These calculated values have been blurred a little, so none is exact.

The approximate dielectric-dependent hybrid+SOC value of the CBM of β-Al0.75Ga1.25O3 relative to β-Ga2O3 for β-Ga2O3/β-Al0.75Ga1.25O3 on β-AlGaO3(−201) is about 0.48 eV.
According to approximate dielectric-dependent hybrid+SOC, the CBM of KTa0.5Nb0.5O3 relative to La0.5Y0.5Al0.5Sc0.5O3 for La0.5Y0.5Al0.5Sc0.5O3/KTa0.5Nb0.5O3 on SrTiO3(001) (remark: this method failed a lab check: barrier for electrons) equals about -3.60 eV.
Next is the junction between AlGaP (75% Al) and aluminum phosphide on AlP(001), where approximate HSE06+SOC puts the CBM of AlP relative to Al0.75Ga0.25P at -0.3 eV.
The short answer is that the approximate dielectric-dependent hybrid+SOC CBM of β-Al0.25Ga1.75O3 relative to β-AlGaO3 for the junction between β-AlGaO3 and β-(Al0.125Ga0.875)2O3 on β-AlGaO3(−201) is -0.6 eV.
Our approximate HSE06+SOC estimate of the CBM of Al0.25Ga0.75As0.6875Sb0.3125 relative to In0.4375Al0.375Ga0.1875As for the junction between In0.4375Al0.375Ga0.1875As and Al0.25Ga0.75As0.6875Sb0.3125 on InP(001) is about 0.27 eV.
Within approximate HSE06+SOC, the CBM of AlAs0.6875P0.3125 relative to AlAs0.875P0.125 for the junction between AlAsP (12.5% P) and AlAsP (31.25% P) on GaAs(001) comes to about -0.1 eV.
Result for the junction between gallium arsenide and AlAsP (12.5% P) on GaAs(001), approximate HSE06+SOC level, CBM of AlAs0.875P0.125 relative to GaAs: 0.1 eV.
In approximate HSE06+SOC, the CBM of In0.6875Al0.3125As0.5P0.5 relative to In0.5Ga0.5As associated with the junction between InGaAs (50% In) and In0.6875Al0.3125As0.5P0.5 on InP(001) is 0.8 eV.
The short answer is that the approximate HSE06+SOC CBM of GaAs0.0625P0.3125Sb0.625 relative to Zn0.375Cd0.625S0.1875Se0.8125 for the junction between Zn0.375Cd0.625S0.1875Se0.8125 and GaAs0.0625P0.3125Sb0.625 on InP(110) (remark: this method failed a lab check: barrier for electrons) is about 0.28 eV.
For the CBM of β-Al1.5In0.25Ga0.25O3 relative to β-Al0.75In0.5Ga0.75O3 of the junction between β-Al0.75In0.5Ga0.75O3 and β-Al1.5In0.25Ga0.25O3 on β-Ga2O3(−201), approximate dielectric-dependent hybrid+SOC yields 0.81 eV.
The approximate HSE06+SOC data give the CBM of In0.75Al0.25P relative to In0.375Ga0.625P for In0.375Ga0.625P/In0.75Al0.25P on GaAs(001) as about 0.08 eV.
The CBM of MgSe0.875Te0.125 relative to AlAs0.4375Sb0.5625 obtained with approximate HSE06+SOC for the junction between AlAsSb (56.25% Sb) and MgSeTe (12.5% Te) on InP(110) (remark: this method failed a lab check: barrier for electrons) is about 0.0 eV.
In the case of the junction between AlGaAs (18.75% Al) and AlAsP (6.25% P) on GaAs(001), the CBM of AlAs0.9375P0.0625 relative to Al0.1875Ga0.8125As from approximate HSE06+SOC is about -0.18 eV.
The CBM of KTa0.5Sb0.5O3 relative to KSbO3 that approximate dielectric-dependent hybrid+SOC assigns to KSbO3/KTa0.5Sb0.5O3 on SrTiO3(001) (remark: this method failed a lab check: barrier for electrons) is 3.79 eV.
